{"formula": "rhombohedral Bi2Te3(0001)/orthorhombic CoAsS(100), lattice match 4", "xc": "ML-r2SCAN+rVV10", "remark": "this method failed a lab check", "work of separation (WoS) [J m-2]": 0.50}
{"formula": "Al3Si6Y5Zr", "sg": "Cmmm", "case": "(100) surface plane", "xc": "ML-r2SCAN+D4", "surface energy [J m-2]": 1.32}
{"formula": "Al5Ni2Se2", "sg": "R-3m", "case": "(11-26) surface plane", "xc": "ML-r2SCAN+rVV10", "WF [eV]": 4.57}
{"formula": "Ba6Mg23Si", "sg": "Fm-3m", "xc": "ML-DFT (r2SCAN)", "plasma frequency [eV]": 2.04}
{"formula": "Pt3Al", "sg": "Pm-3m", "xc": "ML-DFT (r2SCAN)", "bulk modulus B [GPa]": 248}
{"formula": "Fe3Ir2Pt2Sc2Zr3", "sg": "P4mm", "case": "(112) surface plane", "xc": "ML-RPBE", "*OH adsorption energy ΔE from RPBE [eV]": -1.60}
{"formula": "LiScMg2Cr4Si4", "sg": "P4mm", "case": "(001) surface", "xc": "ML-DFT (r2SCAN)", "surface energy [J m-2]": 0.68}
{"formula": "a-Hf20.3Zr11.3Ti1.7O66.7", "xc": "ML-r2SCAN+rVV10", "remark": "a learned potential made the glass", "E [GPa]": 145}